Machine-learning estimates, not calculations

Formula  Symmetry  Case  Theory  Remark  Result
α-quartz silica  P3_221  (Cu(i) + F(O)) complex  ML-HSE06  -  complex binding energy (F(O)^{+1} + Cu(i)^{+2} → (F(O)-Cu(i))^{+3}, isolated defects minus complex) -1.83 eV
cubic Sc2O3  Ia-3  Be on Sc's site next to Cu on Sc's site  ML-HSE06  -  complex binding energy (Be(Sc)^{-1} + Cu(Sc)^{0} → (Be(Sc)-Cu(Sc))^{-1}, isolated defects minus complex) 0.72 eV
monoclinic HfO2  P21/c  Se on O's site next to W on Hf's site  ML-HSE06  -  complex binding energy (Fermi level at the conduction band minimum, isolated defects minus complex) 1.37 eV
3C-silicon carbide  -  (V(C) + Br(Si)) complex  estimated HSE06  -  complex binding energy (Br(Si)^{+1} + V(C)^{+1} → (Br(Si)-V(C))^{+2}, isolated defects minus complex) 2.24 eV
HZO  Pc  (Sr(Hf) + K(Hf)) complex, an ordered alloy  ML-predicted HSE06  shallow levels aren't counted  (+1/−1) defect level above the top of the valence band 1.07 eV
wurtzite AlN  P63mc  Sb on Al's site next to a vacancy of N  surrogate HSE06  -  complex binding energy (Fermi level at the valence band maximum, isolated defects minus complex) -1.79 eV
h-BN  P63/mmc  Ga on N's site next to Sn on B's site  ML-HSE06  -  complex binding energy (Ga(N)^{-2} + Sn(B)^{-1} → (Ga(N)-Sn(B))^{-3}, isolated defects minus complex) 0.64 eV
m-zirconia  -  (Mn(i) + H(i)) complex  ML-predicted HSE06  shallow levels aren't counted  (+1/0) defect level above the top of the valence band 3.71 eV
zinc-blende aluminum arsenide  F-43m  (V(As) + Ga(Al)) complex  estimated HSE06  shallow levels aren't counted  donor ionization energy (+1/0) 0.75 eV
rutile titanium dioxide  -  (Sn(Ti) + Ga(Ti)) complex  estimated HSE06  -  complex binding energy (Fermi level at the host's own trapped hole's level, isolated defects minus complex) 0.03 eV
rock-salt magnesium oxide  -  As hopping between interstitial positions, 5+ charge state  ML-HSE06  -  migration barrier 3.03 eV
quartz-type germanium dioxide  -  (Mn(i) + Ge(i)) complex  ML-predicted HSE06  -  complex binding energy (Fermi level at the host's own trapped hole's level, isolated defects minus complex) -2.06 eV
cubic yttrium oxide  -  (O(Y) + C(O)) complex  surrogate HSE06  shallow levels aren't counted  (−4/−5) defect level above the top of the valence band 5.1 eV
β-Si3N4  P63/m  Sb on Si's site next to a vacancy of N  ML-estimated HSE06  -  complex binding energy (Sb(Si)^{+1} + V(N)^{+1} → (Sb(Si)-V(N))^{+2}, isolated defects minus complex) 1.04 eV
2H-molybdenum disulfide  P6_3/mmc  (F(i) + Re(Mo)) complex  surrogate HSE06  -  complex binding energy (Re(Mo)^{+1} + F(i)^{-1} → (Re(Mo)-F(i))^{0}, isolated defects minus complex) 0.35 eV
monoclinic gallium oxide  -  (Re(Ga) + Ca(Ga)) complex  ML-HSE06  -  complex binding energy (neutral pair from neutral constituents, isolated defects minus complex) 3.36 eV
diamond cubic silicon  -  (Ni(i) + Mg(Si)) complex  surrogate HSE06  -  complex binding energy (Mg(Si)^{+1} + Ni(i)^{0} → (Mg(Si)-Ni(i))^{+1}, isolated defects minus complex) 1.22 eV
bixbyite In2O3  Ia-3  Cd on In's site next to Zr on In's site  ML-estimated HSE06  shallow levels aren't counted  (+1/0) defect level above the top of the valence band 0.42 eV
wurtzite zinc oxide  P6_3mc  (Mg(Zn) + As(Zn)) complex  surrogate HSE06  shallow levels aren't counted  (+3/+2) defect level above the top of the valence band 1.19 eV
IGZO  P2/m  (V(In) + Hf(Zn)) complex, an ordered alloy  estimated HSE06  -  complex binding energy (Hf(Zn)^{+2} + V(In)^{-3} → (Hf(Zn)-V(In))^{-1}, isolated defects minus complex) 2.07 eV
hexagonal lanthanum oxide  P-3m1  (Cu(i) + Ba(La)) complex  ML-HSE06  -  complex binding energy (neutral pair from neutral constituents, isolated defects minus complex) 4.4 eV
bulk 2H-tungsten disulfide  -  Te hopping between interstitial positions, 2- charge state  ML-HSE06  -  migration barrier 1.29 eV
α-germanium  -  (Na(i) + S(Ge)) complex  ML-estimated HSE06  shallow levels aren't counted  (+1/−1) defect level above the top of the valence band 0.72 eV
InP  F-43m  Al migration by the vacancy mechanism, zinc-blende, on In's site, paired with a vacancy of In, charge -3  surrogate r²SCAN  -  migration barrier 2.19 eV